Rough figures, taken from calculations and perturbed at random.

In the case of Ga on In's site next to Hf on In's site in bixbyite In2O3 (Ia-3), the pairing energy for Ga(In)[0] + Hf(In)[1+] ⇌ (Ga(In)–Hf(In))[1+] (energy released on pairing) from approximate PBE0 is -0.06 eV.
With exchange and correlation described by approximate HSE06, the pairing energy for Hf(Si)[0] + Zr(Si)[0] ⇌ (Hf(Si)–Zr(Si))[0] (energy released on pairing) for Zr(Si)-Hf(Si) in α-quartz silicon(IV) oxide is about -0.02 eV.
[approximate r2SCAN] The pairing energy for H(i)[1-] + H(i)[1-] ⇌ (H(i)–H(i))[2-] (energy released on pairing) for interstitial H next to interstitial H in hexagonal La2O3 (P-3m1) is 0.13 eV.
For N(O)-Al(Ga) in indium gallium zinc oxide (P2/m, atomically ordered alloy) (remark: Al_Ga–N_O(+4) has rearranged away from the named sites; Al_Ga–N_O(+4) may not be converged; N_O(+4) may not be converged), we find the approximate HSE06 pairing energy for Al(Ga)[0] + N(O)[4+] ⇌ (Al(Ga)–N(O))[4+] (energy released on pairing) to be 0.1 eV.
The approximate r2SCAN value of the pairing energy for Ge(La)[1+] + N(O)[2+] ⇌ (Ge(La)–N(O))[3+] (energy released on pairing) for N(O)-Ge(La) in A-lanthanum sesquioxide (remark: the host may rearrange around N_O(+2)) is 0.8 eV.
Going by approximate HSE06, the pairing energy for n-type limit, E_F = E_c (energy released on pairing) for Va(O)-F(O) in hafnium(IV) silicate (I41/amd) (remark: the host may rearrange around F_O(-1); some electrons of v_O(-3) may be the host's own) should be about -0.20 eV.
For a system consisting of Li(i)-Cd(Ga) in gallium mononitride, the approximate HSE06 pairing energy for n-type limit, E_F = E_c (energy released on pairing) is 0.5 eV.
In the approximate HSE06 description of H(i)-Fe(Ga) in beta-gallium sesquioxide (C2/m), the pairing energy for Fe(Ga)[1-] + H(i)[1+] ⇌ (Fe(Ga)–H(i))[0] (energy released on pairing) is 0.43 eV.
We consider O(i)-B(Si) in beta-trisilicon tetranitride (remark: B_Si–O_i(+1) can rearrange into a lower defect; B_Si–O_i can rearrange into a lower defect), for which the approximate r2SCAN pairing energy for B(Si)[0] + O(i)[1+] ⇌ (B(Si)–O(i))[1+] (energy released on pairing) is 1.36 eV.
